compound & symmetry & theory & estimated Eg [eV] \\
\hline
Ni3CrMoO8(SO4) & P-1 & ML-DD-r²SCANH with spin-orbit coupling & 4.38 \\
Zn4SbPI2 & I-42m & ML-HSE06 & 2.12 \\
ZrCu8Si7N4P12 & P1 & ML-HSE06 & 0.00 \\
Li6Cd3Sb4Se9S3 & P1 & ML-HSE06 & 2.20 \\
CaSr7Ta32O88 & P312 & ML-HSE06 & 5.19 \\
Ca9HfFe2P2O18 & P1 & ML-HSE06 & 3.43 \\
N5H16Br2MgO9P2 & P-1 & ML-HSE06 & 4.10 \\
La2ThS5 & Pnma & ML-HSE06 & 2.30 \\
Mg2SnO4 & P-42m & ML-GW (G0W0 from r²SCAN) & 5.04 \\
Cd3InReClF12 & Pmmn & ML-HSE06 & 2.92 \\
MgZrPdS4 & Pc & ML-HSE06 & 1.03 \\
SiSb4Se8 & F-43m & ML-HSE06 & 0.99 \\
ZrNbSe2 & P-6m2 & ML-HSE06 & 0.00 \\
Be7Si8CO25 & P-31m & ML-HSE06 & 7.17 \\
Ag2AuAsS4 & I-42m & ML-HSE06 & 0.87 \\
Ag2BiO4 & P43 & ML-HSE06 & 0.96 \\